# Learned estimates of DFT results for known or invented materials

* P-3m1 Ce2N2Se(01-11) on Fm-3m SrTe(100): ML-r2SCAN+rVV10 dipole-induced potential shift at the interface 0.12 eV
* trigonal Pr2O3(0001) on an orthorhombic BaH2(100) substrate: ML-r2SCAN+rVV10 dipole-induced potential shift at the interface -0.22 eV
* I4/mcm Mo5Si3(101) on Pmc21 InGaN2(010) [wurtzite (10-10)]: ML-r2SCAN+rVV10 dipole-induced potential shift at the interface 0.34 eV
* cubic MnSe(100) on a chalcopyrite MgGeAs2(110) substrate: ML-r2SCAN+rVV10 dipole-induced potential shift at the interface -0.40 eV
* rhombohedral Pt3Te4(0001) on a hexagonal WSe2(0001) substrate, coincidence cell 2: ML-r2SCAN+rVV10 dipole-induced potential shift at the interface 0.12 eV
* hexagonal AuSn(10-10) on a tetragonal CdGeAs2(110) substrate: ML-r2SCAN+rVV10 dipole-induced potential shift at the interface -0.34 eV
* Fm-3m CoSi2(110) on P-4m2 CdZnTe2(100) [zincblende (110)]: ML-r2SCAN+rVV10 dipole-induced potential shift at the interface 0.60 eV
* rhombohedral Ti8C5(0001) on a monoclinic Sr2B2O5(001) substrate: ML-r2SCAN+rVV10 dipole-induced potential shift at the interface 3.60 eV
* rhombohedral ZrCl2(0001) on a NiPdTi(110) (F-43m) substrate: ML-r2SCAN+rVV10 dipole-induced potential shift at the interface -0.61 eV
* orthorhombic LaGaO3(110) on a rhombohedral MnTiO3(01-12) substrate: ML-r2SCAN+rVV10 dipole-induced potential shift at the interface -0.63 eV
* cubic GaP(111)B on a spinel ZnAl2S4(110) substrate: ML-r2SCAN+rVV10 dipole-induced potential shift at the interface 0.13 eV
* orthorhombic BaSiO3(001) on a mullite-type Bi2Al4O9(001) substrate: ML-r2SCAN+rVV10 dipole-induced potential shift at the interface -0.55 eV
* tetragonal Si3Ge(210) [diamond structure (310)] on a cubic BaTe(100) substrate: ML-r2SCAN+rVV10 dipole-induced potential shift at the interface 1.64 eV
* zircon-type ZrSiO4(110) on a tetragonal Bi2O2Te(103) substrate: ML-r2SCAN+rVV10 dipole-induced potential shift at the interface 0.87 eV
* cubic ScPdSb(100) on a cubic FeSi(110) substrate: ML-r2SCAN+rVV10 dipole-induced potential shift at the interface -1.36 eV
* cubic LiBr(110) on an orthorhombic CuSbS2(001) substrate: ML-r2SCAN+rVV10 dipole-induced potential shift at the interface 0.03 eV
* I4/mcm CuAl2(110) on P-3m1 SrMg2N2(0001): ML-r2SCAN+rVV10 dipole-induced potential shift at the interface 2.21 eV
* cubic LaPd3(110) on a pyrite-type PtAs2(110) substrate, coincidence cell 2: ML-r2SCAN+rVV10 dipole-induced potential shift at the interface -0.99 eV
* half-Heusler NdPdBi(110) on a brownmillerite-type Ca2Al2O5(010) substrate: ML-r2SCAN+rVV10 dipole-induced potential shift at the interface 0.20 eV
* rhombohedral Bi3Se4(0001) on a tetragonal AgYTe2(101) substrate: ML-r2SCAN+rVV10 dipole-induced potential shift at the interface -0.16 eV
* orthorhombic Hf3AlN(010) on a cubic GeTe(100) substrate: ML-r2SCAN+rVV10 dipole-induced potential shift at the interface -0.07 eV
* cubic Li2Te(111) on a tetragonal InGaP2(100) [zincblende (110)] substrate, coincidence cell 3: ML-r2SCAN+rVV10 dipole-induced potential shift at the interface -1.25 eV
* cubic Na2Se(111) on a pyrochlore Ca2Nb2O7(110) substrate: ML-r2SCAN+rVV10 dipole-induced potential shift at the interface -0.59 eV
* monoclinic ZrO2(111) on an orthorhombic BaPbO3(121) substrate: ML-r2SCAN+rVV10 dipole-induced potential shift at the interface 0.43 eV
* Fm-3m RbBr(100) on R-3m Bi2GeTe4(0001): ML-r2SCAN+rVV10 dipole-induced potential shift at the interface -0.22 eV
* rhombohedral RbSmS2(11-20) on a tetragonal ZnSnAs2(110) substrate: ML-r2SCAN+rVV10 dipole-induced potential shift at the interface -1.54 eV
* cubic InP(110) on a rhombohedral CaSnF6(01-12) substrate: ML-r2SCAN+rVV10 dipole-induced potential shift at the interface 0.14 eV
* R-3m Ba2NF(10-14) on P42/mnm SnO2(110): ML-r2SCAN+rVV10 dipole-induced potential shift at the interface -3.53 eV
* orthorhombic SiSe2(010) on a monoclinic LaVO4(010) substrate: ML-r2SCAN+rVV10 dipole-induced potential shift at the interface -0.33 eV
* orthorhombic RuP2(101) on an α-Bi2Ti4O11(100) substrate: ML-r2SCAN+rVV10 dipole-induced potential shift at the interface 0.93 eV
* Fm-3m Ni(111) on R-3m GaGeTe(0001): ML-r2SCAN+rVV10 dipole-induced potential shift at the interface 0.81 eV
* tetragonal AgYTe2(001) on a cubic BaTe(100) substrate: ML-r2SCAN+rVV10 dipole-induced potential shift at the interface 0.82 eV